ML-r²SCAN+U predicts that Fr<sub>3</sub>Tb<sub>3</sub>Fe<sub>3</sub>Cu<sub>9</sub>O<sub>19</sub> in P2, No. 3 has a hole mass (along c) of 5.0 m_e.
ML-r2SCAN meta-GGA predicts that BaSrCO<sub>4</sub> in Immm, No. 71 has a hole mass (along c) of 4.3 m_e.
ML-r2SCAN meta-GGA gives KWO<sub>2</sub>(NO<sub>3</sub>)<sub>3</sub> in R-3c, No. 167 a hole mass (along c) of 24.7 m_e.
ML-r2SCAN meta-GGA predicts that Cs2BaTa2O6 in R-3m has a hole mass (along c) of 4.2 m_e.
ML-r²SCAN+U+rVV10 gives Fe<sub>2</sub>HgBr<sub>6</sub>Cl<sub>2</sub> in P-3, No. 147 a hole mass (along c) of 7.5 m_e.
ML-r²SCAN+rVV10 predicts that Rh2SiSe5 in P4/n has a hole mass (along c) of 1.72 m_e.
ML-r²SCAN+rVV10 predicts that NaCa<sub>3</sub>Pu<sub>2</sub>Cd<sub>3</sub>Br<sub>18</sub> in P-1, No. 2 has a hole mass (along c) of 16.7 m_e.
ML-r2SCAN meta-GGA gives PtNF in P4/nmm, No. 129 a hole mass (along c) of 3.9 m_e.
ML-r²SCAN+rVV10 gives C<sub>11</sub>H<sub>10</sub>Cu<sub>2</sub>I<sub>2</sub>N<sub>2</sub>S in P-1, No. 2 a hole mass (along c) of 4.1 m_e.
ML-r²SCAN+U+rVV10 predicts that Li<sub>3</sub>CaPb<sub>2</sub>Cl<sub>9</sub> in P-3m1, No. 164 has a hole mass (along c) of 2.43 m_e.
ML-r2SCAN meta-GGA gives Ca2Ga2O5 in Ima2 a hole mass (along c) of 0.90 m_e.
ML-r²SCAN+rVV10 gives Rb2HfI2Cl4 in C2/m a hole mass (along c) of 0.97 m_e.
ML-r²SCAN+rVV10 gives FrRb<sub>3</sub>I<sub>4</sub>F<sub>8</sub> in R-3m, No. 166 a hole mass (along c) of 10.2 m_e.
ML-r2SCAN meta-GGA gives Rb3TlInRhO6 in P-4m2 a hole mass (along c) of 11.0 m_e.
ML-r2SCAN meta-GGA predicts that RbAs<sub>3</sub>H<sub>8</sub> in Cmcm, No. 63 has a hole mass (along c) of 0.78 m_e.
ML-r²SCAN+rVV10 gives Pt(HPO<sub>3</sub>)<sub>2</sub> in P-3m1, No. 164 a hole mass (along c) of 6.5 m_e.
ML-r2SCAN meta-GGA predicts that BaGd<sub>2</sub>GeO<sub>5</sub> in P-31c, No. 163 has a hole mass (along c) of 1.16 m_e.
ML-r2SCAN meta-GGA gives KSiH3 in P21/m a hole mass (along c) of 0.97 m_e.
ML-r2SCAN meta-GGA gives InAsO<sub>4</sub> in I4<sub>1</sub>/amd, No. 141 a hole mass (along c) of 4.9 m_e.
ML-r²SCAN+rVV10 predicts that LiRuH<sub>2</sub>Cl<sub>8</sub> in P-1, No. 2 has a hole mass (along c) of 3.9 m_e.
ML-r²SCAN+rVV10 predicts that Sr<sub>10</sub>Gd<sub>3</sub>Cd<sub>2</sub>Sb<sub>11</sub> in P2<sub>1</sub>/m, No. 11 has a hole mass (along c) of 0.45 m_e.
ML-r²SCAN+rVV10 predicts that CsNaCd<sub>2</sub>P<sub>2</sub> in P-3m1, No. 164 has a hole mass (along c) of 5.4 m_e.
ML-r2SCAN meta-GGA gives K<sub>3</sub>AmSb<sub>2</sub>O<sub>6</sub> in P-3m1, No. 164 a hole mass (along c) of 14.6 m_e.
ML-r²SCAN+rVV10 gives Ca<sub>5</sub>OSe<sub>4</sub> in I4, No. 79 a hole mass (along c) of 0.80 m_e.